Surrogate-model predictions

Q: What does ML-predicted HSE06 give for Ta occupying one In site next to Be substituting for In in bixbyite In2O3 (remark: shallow levels aren't counted)?
A: The energy of the +2/+1 transition above the valence band top is 0.5 eV.

Task: estimate the ML-predicted HSE06 result for Sc occupying one Al site as a nearest neighbour of Te on the N sublattice in w-AlN.
Answer: binding energy of the complex formed via Sc_Al(0) + Te_N(+3) → Sc_Al–Te_N(+3) 0.64 eV

Task: estimate the ML-r2SCAN result for Re interstitial in charge state +2 in HfO2 (monoclinic).
Answer: kinetic barrier to long-range diffusion 3.21 eV

Task: estimate the estimated HSE06 result for the Sc_Hf-Mn_i pair in HfZrO4 (space group Pc) (an ordered alloy).
Answer: binding energy of the +1 complex 0.74 eV